Surrogate-model predictions

monoclinic HfO2, complex of As substituting for O and a Cu_i interstitial by surrogate HSE06 (remark: shallow levels aren't counted) -> ε(+8/+7) referenced to the valence band edge 0.65 eV